A fitted model's guesses for real and hypothetical materials (not first-principles results).

With ML-r2SCAN+U, we obtain for Cu4AlO8 in C2/m a hole mass of 3.2 m_e.

With ML-r2SCAN+rVV10, we obtain for AuBS2 in C2/c (remark: without LO-TO splitting) a highest zone-center phonon of 772 cm-1.